Machine-learning estimates, not calculations

- monoclinic HfO2 [P21/c], vacancy on the Hf sublattice next to an interstitial Ni atom: ML-HSE06 (remark: shallow levels aren't counted) E(-1/-2) − E_VBM 1.97 eV